Surrogate-model predictions

Fd-3m LaRh2(100) on Fdd2 TiP2S6(100); ML-estimated r²SCAN+rVV10 (remark: this method failed a lab check: work of separation); work of separation 2.16 J/m²
yttrium antimonide (100) [Fm-3m]/rubidium azide (001) [I4/mcm] interface; ML-estimated r²SCAN+rVV10 (remark: this method failed a lab check: work of separation); work of separation 0.7 J/m²
rhodium(111) [Fm-3m]/Cu₂CdGeTe₄(103) [I-42m] interface; ML-estimated r²SCAN+rVV10 (remark: this method failed a lab check: work of separation); work of separation 2.32 J/m²
discandium carbide (01-11) [P-3m1]/zirconium(0001) [P6₃/mmc] interface; ML-estimated r²SCAN+rVV10; work of separation 2.67 J/m²
SrSn(010) [Cmcm]/ZrNi₃(10-10) [P6₃/mmc] interface; ML-estimated r²SCAN+rVV10; work of separation 1.82 J/m²
yttrium dihydride (111) [Fm-3m]/Zr₂Ni(110) [I4/mcm] interface; ML-estimated r²SCAN+rVV10; work of separation 2.04 J/m²
lanthanum monoselenide (100) [Fm-3m]/gadolinium indate (10-10) [P6₃cm] interface; ML-estimated r²SCAN+rVV10 (remark: this method failed a lab check: work of separation); work of separation 1.97 J/m²
Pbam Ru5Si3(010) on Fd-3m LaRh2(100); ML-estimated r²SCAN+rVV10; work of separation 3.86 J/m²
P-3m1 Sb2Te(0001) on P-3m1 SrMg2Sb2(0001); ML-estimated r²SCAN+rVV10 (remark: this method failed a lab check: work of separation); work of separation 0.37 J/m²
Cmcm La3TaO7(110) on P-3m1 La2O3(0001); ML-estimated r²SCAN+rVV10; work of separation 1.04 J/m²
PdCoO₂(0001) [R-3m]/thorium(100) [Fm-3m] interface; ML-estimated r²SCAN+rVV10; work of separation 5.53 J/m²
silver(111) [Fm-3m]/Co₂MnAl(111) [Fm-3m] interface; ML-estimated r²SCAN+rVV10; work of separation 2.81 J/m²